ML estimates for materials that may not exist:

When C₁₂H₁₂BN₈Tl [P1̄] is calculated with ML-r²SCAN+rVV10, the predicted band gap Eg is 4.4 eV.
We ran ML-r2SCAN on Ba7Ca5 [C2/m] and found that its predicted band gap Eg is 0.0 eV.
When NaGeSiTe₂ [Amm2] is calculated with ML-r²SCAN+rVV10, the predicted band gap Eg is 0.2 eV.
We ran ML-r2SCAN on Y₃ZnIn₂ [P4/mmm] and found that its predicted band gap Eg is 0.0 eV.
We ran ML-r2SCAN on Pu₂C₁₇ [R3̄m] and found that its predicted band gap Eg is 0.0 eV.
When Ga₂IrIn [Cm] is calculated with ML-r²SCAN+rVV10, the predicted band gap Eg is 0.0 eV.
When TlBiF6 [R-3] is calculated with ML-r2SCAN, the predicted band gap Eg is 3.0 eV.
When BaYSe₂ [R3̄m] is calculated with ML-r²SCAN+rVV10, the predicted band gap Eg is 0.0 eV.
When MnTiVO₆ [P4₂nm] is calculated with ML-r²SCAN+U+rVV10, the predicted band gap Eg is 0.9 eV.
When BiNi₅As₂ [Immm] is calculated with ML-r2SCAN, the predicted band gap Eg is 0.0 eV.
When B8H7CuIN3 [P-1] is calculated with ML-r²SCAN+rVV10, the predicted band gap Eg is 2.3 eV.
When Na₂CoGe [Pbcm] is calculated with ML-r2SCAN, the predicted band gap Eg is 0.0 eV.
We ran ML-r²SCAN+rVV10 on RaYNpAl₂Tl₂Se₈ [P1̄] and found that its predicted band gap Eg is 1.5 eV.
We ran ML-r2SCAN on PrNdO₃ [Imm2] (remark: 4f levels left out) and found that its predicted band gap Eg is 3.9 eV.
We ran ML-PBEsol on Li₅La₅Al₃Ni₃ [P2/m] and found that its predicted band gap Eg is 0.0 eV.
When ScAg₂Sn [Pmmn] is calculated with ML-r²SCAN+rVV10, the predicted band gap Eg is 0.0 eV.
When V2Ni8As [C2/m] is calculated with ML-r2SCAN, the predicted band gap Eg is 0.0 eV.
We ran ML-r2SCAN on HfInZn₂ [P1] and found that its predicted band gap Eg is 0.0 eV.
We ran ML-r2SCAN on Zr₃PdAl₃Si₂ [P6̄2m] and found that its predicted band gap Eg is 0.0 eV.
We ran ML-r2SCAN on V2Pd3S8 [Pbam] and found that its predicted band gap Eg is 0.6 eV.
We ran ML-r2SCAN on CuGe₃ [Imma] and found that its predicted band gap Eg is 0.0 eV.
We ran ML-r2SCAN on NbNiAl [I4mm] and found that its predicted band gap Eg is 0.0 eV.
When Sr₂YTeO₆ [P2₁/c] is calculated with ML-r2SCAN, the predicted band gap Eg is 0.0 eV.
We ran ML-r2SCAN on KInS2 [I-42d] and found that its predicted band gap Eg is 2.5 eV.